- RhSbTe2 [R3m]: ML-r2SCAN+rVV10 shear modulus μ 22.9 GPa
- cubic Ca3SnO(100) on β-YSF(0001): ML-r2SCAN+rVV10 (remark: this method failed a lab check) work of separation (WoS) 1.34 J/m²